Machine-learning estimates, not calculations

[estimated HSE06] β-Si3N4 [P63/m], Nb on Si's site next to Zr on Si's site (remark: shallow levels aren't counted): (2−/3−) level relative to the valence band maximum = 5.5 eV
[estimated HSE06] monoclinic ZrO2 [P21/c], Ag on Zr's site next to W on Zr's site (remark: shallow levels aren't counted): acceptor ionization energy (0/1−) = 1.55 eV
[ML-estimated r²SCAN] SiC [P63mc], Mo migration by the interstitial mechanism, 4H, charge +2: migration barrier = 3.05 eV
[ML-predicted HSE06] α-calcium fluoride, titanium substitutional on calcium complexed with a hafnium substitutional on calcium: association energy (neutral defects, positive if bound) = 0.58 eV
[ML-estimated HSE06] wurtzite zinc oxide [#186], interstitial beryllium complexed with a calcium substitutional on zinc: association energy (neutral defects, positive if bound) = 0.21 eV
[ML-predicted HSE06] c-silicon, interstitial fluorine complexed with interstitial chlorine: association energy (Cl_i^{•} + F_i^{•} -> (Cl_i–F_i)^{••}, positive if bound) = 0.17 eV
[ML-HSE06] cubic diamond (carbon), interstitial copper complexed with a magnesium substitutional: association energy (Mg_C′ + Cu_i^{•} -> (Mg_C–Cu_i)^{×}, positive if bound) = 3.41 eV
[ML-predicted HSE06] α-alumina [#167], interstitial beryllium complexed with an arsenic substitutional on aluminum: association energy (As_Al′′′ + Be_i^{×} -> (As_Al–Be_i)′′′, positive if bound) = 1.85 eV
[ML-HSE06] rutile germanium dioxide [#136], interstitial sodium complexed with a nitrogen substitutional on oxygen (remark: shallow levels aren't counted): (6+/4+) level's depth below the conduction band minimum = 3.64 eV
[ML-predicted HSE06] germanium-I, interstitial oxygen complexed with interstitial beryllium: association energy (Be_i^{×} + O_i^{×} -> (Be_i–O_i)^{×}, positive if bound) = 0.67 eV
[ML-estimated HSE06] 2H-MoS2 [P63/mmc], Mg on Mo's site next to a vacancy of Mo: association energy (Fermi energy at the conduction band edge, positive if bound) = -0.34 eV
[ML-HSE06] tetragonal SrTiO3 [I4/mcm], F on O's site next to P on O's site (remark: shallow levels aren't counted): (2+/0) level relative to the valence band maximum = 2.06 eV
[ML-HSE06] wurtzite gallium nitride [#186], Ag_i migration, singly positive: migration barrier = 0.88 eV
[ML-estimated HSE06] cubic indium oxide, strontium substitutional on indium complexed with a sulfur substitutional on oxygen: association energy (S_O^{••••} + Sr_In′ -> (S_O–Sr_In)^{•••}, positive if bound) = 2.14 eV
[ML-estimated HSE06] HfSiO4 [I41/amd], B on Si's site next to interstitial Mn: association energy (B_Si′ + Mn_i^{•••} -> (B_Si–Mn_i)^{••}, positive if bound) = 2.76 eV
[ML-HSE06] monoclinic HfO2 [P21/c], N on O's site next to N on O's site: association energy (N_O^{•} + N_O^{••} -> (N_O–N_O)^{•••}, positive if bound) = 3.45 eV
[ML-estimated HSE06] cubic yttrium oxide [#206], titanium substitutional on yttrium complexed with a barium substitutional on yttrium: association energy (Ba_Y^{•} + Ti_Y^{•} -> (Ba_Y–Ti_Y)^{••}, positive if bound) = 0.56 eV
[estimated HSE06] hexagonal boron nitride, interstitial sodium complexed with nitrogen on the boron site: association energy (Fermi energy at the conduction band edge, positive if bound) = 3.01 eV
[estimated HSE06] cubic gallium phosphide, phosphorus monovacancy complexed with a niobium substitutional on gallium (remark: shallow levels aren't counted): (2+/1+) level relative to the valence band maximum = 0.42 eV
[ML-estimated HSE06] wurtzite aluminum nitride [#186], interstitial oxygen complexed with a tin substitutional on aluminum: association energy (Sn_Al^{•} + O_i^{×} -> (Sn_Al–O_i)^{•}, positive if bound) = -0.02 eV
[ML-predicted HSE06] low quartz (silica), nitrogen substitutional on oxygen complexed with an aluminum substitutional on silicon: association energy (Al_Si′ + N_O′ -> (Al_Si–N_O)′′, positive if bound) = -1.78 eV
[ML-predicted HSE06] GaAs [F-43m], Pd migration by the interstitial mechanism, zinc-blende, charge 0: migration barrier = 0.34 eV
[ML-estimated HSE06] monoclinic InGaZnO4 (IGZO) [#10], tungsten substitutional on indium complexed with a fluorine substitutional on oxygen, alloy with ordered site occupancy (remark: shallow levels aren't counted): (4+/3+) level relative to the valence band maximum = 1.73 eV
[ML-predicted HSE06] monoclinic gallium oxide, interstitial cobalt complexed with a manganese substitutional on gallium (remark: shallow levels aren't counted): (3+/2+) level relative to the valence band maximum = 0.85 eV